Estimates, from a fitted model

# ML-estimated highest zone-center phonon frequency [cm⁻¹]; ML-estimated indentation hardness [GPa]; ML-estimated thermal conductivity [W/(m K)]; ML-estimated isotropic shear modulus [gigapascals]
Ba$_{2}$SrOsO$_{6}$ = 769 7.3 1.76 41.3
MgMoF6 = 648 4.72 4.01 27.4
K$_{2}$PtI$_{4}$ = 194 0.64 0.72 5.9
NBr (space group I4/mmm) = 996 0.55 2.08 4.42
Be2Sn = 474 7.0 43.2 65
Sb$_{2}$C$_{3}$N$_{3}$Cl$_{13}$ = 1613 0.76 0.95 4.33
Cs$_{2}$PbBr$_{4}$ = 119 0.331 0.346 5.9
Tm$_{0.06}$Tb$_{0.94}$As$_{2}$Cu = 224 3.27 16.7 39.7
Na$_{2}$ReH$_{9}$ = 1998 1.25 2.44 13.1
RbPF2N2H4 (space group P43212) = 2567 1.09 0.93 7.7
Mn$_{3}$Co$_{0.08}$Cu$_{1.92}$O$_{8}$ = 686 9.8 4.55 70
NiHF = 1335 3.55 14.1 39.8
Ti$_{9}$AgWO$_{19}$ = 854 9.3 2.20 67
SrLiH$_{8}$O$_{7}$ = 3528 1.23 1.55 14.8
Ga$_{3}$SnC = 536 4.65 8.0 49.0
PdCoS$_{2}$ = 451 4.67 45.3 50